Surrogate-model predictions

{"compound": "zinc-blende ZnS", "system": "pair made of a substitutional Be impurity at the Zn site and the Ni interstitial (Be_Zn–Niᵢ)", "method": "ML-predicted hybrid DFT (HSE06)", "binding energy (positive if they attract) (Be_Zn(0) + Ni_i(+2) → Be_Zn–Ni_i(+2)) [eV]": 0.28}
{"compound": "alpha-CaF₂", "system": "pair made of a substitutional Ag impurity at the Ca site and the O interstitial (Ag_Ca–Oᵢ)", "method": "estimated hybrid DFT (HSE06)", "remark": "shallow levels aren't counted", "transition level above valence band (+1/0) [eV]": 1.48}
{"compound": "CuAu-I ordered InGaAs₂", "system": "pair made of the Co interstitial and the F interstitial (Coᵢ–Fᵢ), modeled as an ordered alloy", "method": "ML-estimated hybrid DFT (HSE06)", "binding energy (positive if they attract) (Co_i(+1) + F_i(-1) → Co_i–F_i(0)) [eV]": 0.58}
{"compound": "GaSb", "system": "pair made of a substitutional Li impurity at the Ga site and a substitutional Si impurity at the Sb site (Li_Ga–Si_Sb)", "method": "ML-hybrid DFT (HSE06)", "remark": "shallow levels aren't counted", "transition level above valence band (-1/-2) [eV]": 0.14}
{"compound": "monoclinic HfO₂", "space_group": "P2₁/c", "system": "pair made of a substitutional Li impurity at the Hf site and a substitutional Sc impurity at the Hf site (Li_Hf–Sc_Hf)", "method": "ML-hybrid DFT (HSE06)", "binding energy (positive if they attract) (Li_Hf(-3) + Sc_Hf(-1) → Li_Hf–Sc_Hf(-4)) [eV]": -0.53}
{"compound": "Ge", "system": "pair made of B on a lattice site and the K interstitial (B_Ge–Kᵢ)", "method": "surrogate hybrid DFT (HSE06)", "binding energy (positive if they attract) (between neutral defects) [eV]": 1.04}
{"compound": "wurtzite ZnO", "space_group": "P63mc", "system": "P on Zn's site next to Si on Zn's site", "method": "ML-estimated hybrid DFT (HSE06)", "binding energy (positive if they attract) (P_Zn(+1) + Si_Zn(+2) → P_Zn–Si_Zn(+3)) [eV]": -0.79}
{"compound": "CoSi₂", "space_group": "Fm3̄m", "system": "Co-vacancy-assisted migration of Co-site La, fluorite-type", "method": "ML-predicted DFT (r2SCAN)", "migration barrier [eV]": 2.85}
{"compound": "AlN", "system": "pair made of a substitutional Nb impurity at the Al site and the H interstitial (Nb_Al–Hᵢ)", "method": "ML-estimated hybrid DFT (HSE06)", "binding energy (positive if they attract) (Nb_Al(0) + H_i(-1) → Nb_Al–H_i(-1)) [eV]": 0.79}
{"compound": "GaAs", "system": "pair made of a Ga-on-As antisite and a substitutional Mg impurity at the Ga site (Ga_As–Mg_Ga)", "method": "surrogate hybrid DFT (HSE06)", "binding energy (positive if they attract) (Ga_As(+1) + Mg_Ga(-1) + h⁺ → Ga_As–Mg_Ga(+1)) [eV]": 0.84}
{"compound": "monoclinic Ga₂O₃", "system": "pair made of a substitutional I impurity at the O site and the Na interstitial (I_O–Naᵢ)", "method": "ML-predicted hybrid DFT (HSE06)", "binding energy (positive if they attract) (I_O(+2) + Na_i(+1) → I_O–Na_i(+3)) [eV]": -0.5}
{"compound": "SiC", "space_group": "F-43m", "system": "Ta migration by the interstitial mechanism, 3C, charge 0", "method": "surrogate DFT (r2SCAN)", "migration barrier [eV]": 1.83}
{"compound": "Si", "system": "pair made of a vacancy and the Na interstitial (V_Si–Naᵢ)", "method": "ML-hybrid DFT (HSE06)", "binding energy (positive if they attract) (Fermi level at mid-gap) [eV]": 0.87}
{"compound": "InGaZnO₄", "space_group": "P2/m", "system": "pair made of a substitutional Sb impurity at the Zn site and a substitutional Si impurity at the Ga site (Sb_Zn–Si_Ga), modeled as an ordered alloy", "method": "ML-predicted hybrid DFT (HSE06)", "binding energy (positive if they attract) (Sb_Zn(+3) + Si_Ga(+1) → Sb_Zn–Si_Ga(+4)) [eV]": -0.83}
{"compound": "MgO", "system": "pair made of a substitutional Be impurity at the Mg site and a substitutional In impurity at the Mg site (Be_Mg–In_Mg)", "method": "estimated hybrid DFT (HSE06)", "remark": "shallow levels aren't counted", "transition level above valence band (0/-1) [eV]": 5.99}
{"compound": "GaP", "system": "pair made of a substitutional C impurity at the P site and interstitial P (C_P–Pᵢ)", "method": "ML-hybrid DFT (HSE06)", "binding energy (positive if they attract) (Fermi level at the valence band's top) [eV]": 1.65}
{"compound": "GeO2", "space_group": "P3121", "system": "As migration by the interstitial mechanism, α-quartz, charge +1", "method": "ML-estimated DFT (r2SCAN)", "migration barrier [eV]": 0.96}
{"compound": "Si₂N₂O", "space_group": "Cmc2₁", "system": "pair made of a substitutional Se impurity at the N site and the H interstitial (Se_N–Hᵢ)", "method": "ML-estimated hybrid DFT (HSE06)", "remark": "shallow levels aren't counted", "transition level above valence band (0/-2) [eV]": 5.95}
{"compound": "ZrO₂", "space_group": "P4₂/nmc", "system": "Taᵢ diffusion, tetragonal, charge state +5", "method": "ML-hybrid DFT (HSE06)", "migration barrier [eV]": 2.97}
{"compound": "cubic Y2O3", "space_group": "Ia-3", "system": "Se on O's site next to Zr on Y's site", "method": "ML-hybrid DFT (HSE06)", "binding energy (positive if they attract) (Fermi level at mid-gap) [eV]": 0.38}
{"compound": "ZnSe", "space_group": "F-43m", "system": "S migration by the interstitial mechanism, zinc-blende, charge 0", "method": "ML-DFT (r2SCAN)", "migration barrier [eV]": 0.65}
{"compound": "h-BN", "space_group": "P6₃/mmc", "system": "pair made of a substitutional C impurity at the B site and a substitutional Na impurity at the B site (C_B–Na_B)", "method": "estimated hybrid DFT (HSE06)", "remark": "shallow levels aren't counted", "transition level above valence band (+1/0) [eV]": 1.02}
{"compound": "hexagonal La₂O₃", "space_group": "P3̄m1", "system": "pair made of a substitutional P impurity at the O site and a substitutional Ta impurity at the La site (P_O–Ta_La)", "method": "ML-predicted hybrid DFT (HSE06)", "binding energy (positive if they attract) (P_O(-1) + Ta_La(0) → P_O–Ta_La(-1)) [eV]": 1.09}
{"compound": "α-quartz SiO₂", "system": "pair made of the K interstitial and interstitial O (Kᵢ–Oᵢ)", "method": "ML-predicted hybrid DFT (HSE06)", "remark": "shallow levels aren't counted", "transition level above valence band (+1/0) [eV]": 2.78}